Machine-learning estimates, not calculations

compound	symmetry	case	theory	result
diamond cubic Si	Fd-3m	first-neighbour pair formed by Ag at a site normally held by Si and a single Co interstitial	estimated HSE06	binding energy of the neutral pair 1.4 eV
monoclinic HfO2	P21/c	Cu on Hf's site next to Nb on Hf's site	ML-estimated HSE06	complex binding energy for total charge -1 0.77 eV
zinc-blende InP	F-43m	Se on P's site next to interstitial C	ML-predicted HSE06	energy released by the reaction Se_P(+1) + C_i(-1) → Se_P–C_i(0) 0.54 eV
C	Fd-3m	Al on C's site next to In on C's site	surrogate HSE06	pair binding energy (Al_C(0) + In_C(0) → Al_C–In_C(0)) 3.93 eV
β-Ga2O3	-	Fe on the Ga site beside Fe at a Ga site	surrogate HSE06	neutral binding energy 0.1 eV
diamond-cubic Ge	Fd-3m	single As atom replacing Ge and one Li atom in an interstitial position side by side	ML-estimated HSE06	pair binding energy at total charge +2 -0.33 eV
rutile TiO2	-	Ga on Ti's site next to Li on Ti's site	surrogate HSE06	complex binding energy with E_F at the host's own trapped hole's level 0.61 eV
hexagonal GaN	-	nearest-neighbour configuration of substitutional Cd on the Ga site and the Zn-on-Ga substitution	estimated HSE06	neutral binding energy 0.36 eV
SiGe, ordered as zinc blende (the real alloy is random)	-	B-on-Ge substitution next to substitutional Zn on the Si site	ML-estimated HSE06	binding energy at E_F = the conduction band's bottom -0.74 eV
beta-Si3N4	-	B_Si-Sb_Si complex	estimated HSE06	binding energy for B_Si(-1) + Sb_Si(+1) → B_Si–Sb_Si(0) 0.87 eV
hexagonal La2O3	-	one P atom in place of a host La atom immediately neighbouring one Si atom in place of a host La atom	estimated HSE06	binding energy with pair and constituents neutral 0.88 eV
low quartz (SiO2)	-	interstitial K with a single Si vacancy as its nearest neighbour	ML-predicted HSE06	binding energy (positive if they attract) (between neutral defects) 6.55 eV
4H-silicon carbide	-	Ti substitutional on Si complexed with a vanadium substitutional on Si	ML-HSE06	binding energy Eb (neutral pair from neutral constituents, > 0 is attractive) 0.21 eV
crystalline InGaZnO4, with Ga and Zn ordered in rows	-	Be substituting for Zn immediately neighbouring a single Y atom replacing Zn	surrogate HSE06	binding energy of the +2 complex -0.06 eV
quartz-type GeO2	-	nearest-neighbor pair of Cd substituting for Ge and Be replacing a Ge atom	ML-predicted HSE06	binding energy of the +1 complex 1.92 eV
bulk 2H-MoS2	-	Ba on Mo's site next to interstitial Fe	ML-estimated HSE06	binding energy (positive if they attract) (between neutral defects) 2.37 eV